Compound & Space group & Case & Functional & Remark & Formation energy with Fermi level in mid gap [eV] \\
\hline
Ag$_2$In$_2$Se$_3$S & C2 & V$_{Ag}$, in the growth regime where the defect forms most readily & ML-r2SCAN with HSE06 band edges & further charges may be stable & 0.45 \\